Surrogate-model predictions

Within ML-predicted HSE06, nitrogen substituting for carbon beside aluminum substituting for carbon in 3C-SiC is found to have a fixed-charge binding energy for Al_C(-1) + N_C(+1) → Al_C–N_C(0) of 0.71 eV.
A complex of the Ga interstitial and the Ga interstitial at nearest-neighbour separation in wurtzite GaN was studied in ML-predicted HSE06, where its binding energy for all-neutral constituents equals 1.37 eV.
Within ML-estimated HSE06, Cl occupying one N site with a single Fe atom replacing Al as its nearest neighbour in wurtzite AlN (P63mc) is found to have a fixed-charge binding energy (q = +1) of 1.92 eV.
Within ML-HSE06, Hf on Ti's site next to N on O's site in rutile TiO2 is found to have a binding energy of the complex formed via Hf_Ti(0) + N_O(+5) → Hf_Ti–N_O(+5) of -0.06 eV.
A complex of a Sr_Al substitution and the O vacancy in α-Al2O3 was studied in ML-estimated HSE06, where its binding energy with pair and constituents neutral equals 5.14 eV.
Within ML-HSE06, Hf on the B sublattice adjacent to the H interstitial in BN (F-43m) is found to have a complex binding energy for total charge 0 of 2.44 eV.
The nearest-neighbour pair of the Re-on-Ga substitution and S on the As sublattice in ZB GaAs was studied in ML-predicted HSE06, where its binding energy with the Fermi level at mid-gap equals 0.34 eV.
Interstitial K next to interstitial O in β-Si3N4 was studied in surrogate HSE06, where its binding energy (positive if they attract) (between neutral defects) equals 4.28 eV.
A vacancy of O next to interstitial Co in monoclinic ZrO2 (P21/c) was studied in ML-estimated HSE06, where its neutral binding energy equals 0.98 eV.
The Ba_Hf-Cr_i complex in monoclinic HfO2 was studied in estimated HSE06, where its binding energy, neutral complex from neutral partners equals 4.92 eV.
Within estimated HSE06, a single Nb atom replacing Si and substitutional Ge on the Si site on neighbouring sites in sinoite (Si2N2O) is found to have a binding energy (attraction positive) for Ge_Si(-2) + Nb_Si(-1) → Ge_Si–Nb_Si(-3) of -0.69 eV.
Within ML-predicted HSE06, In on Y's site next to N on O's site in bixbyite Y2O3 is found to have a binding energy of the complex formed via In_Y(0) + N_O(+3) → In_Y–N_O(+3) of 0.95 eV.
Si occupying one O site paired with interstitial Co at nearest-neighbour distance in quartz-type GeO2 was studied in ML-HSE06, where its binding energy (positive if they attract) (Si_O(+2) + Co_i(+2) → Si_O–Co_i(+4)) equals -0.66 eV.
Within ML-HSE06, the As_P-Fe_In pair in zinc-blende InP (F-43m) is found to have a binding energy, neutral complex from neutral partners of 0.2 eV.
Within ML-predicted HSE06, a vanadium interstitial defect next to substitutional arsenic in diamond cubic elemental silicon (Fd-3m, No. 227) is found to have a binding energy (positive if bound) for E_F at midgap of -0.24 eV.
Within ML-predicted HSE06, one Fe atom in place of a host C atom paired with one P atom in place of a host C atom at nearest-neighbour distance in diamond (C) is found to have a charge-conserving binding energy for Fe_C(-1) + P_C(0) → Fe_C–P_C(-1) of 1.37 eV.